TiCl2O9 is characterized by an ML-estimated ε_∞ of 4.15.